Calculated results with some random noise added

Within approximate HSE06, the P_In substitutional defect in the first coordination shell of C substituting for P in cubic InP (F-43m) is found to have a depth of the +1/0 level below the CBM of -0.05 eV.
The Ga-on-In substitution adjacent to a single Si atom replacing In in bixbyite In2O3 (Ia-3) was studied in approximate HSE06, where its energy of the +2/+1 transition below the conduction band bottom equals 2.22 eV.
Interstitial F in monoclinic HfO2 (P21/c) was studied in approximate HSE06 (remark: the host may rearrange around F_i(0); F_i can rearrange into a lower defect), where its transition level below conduction band (0/-1) equals 4.41 eV.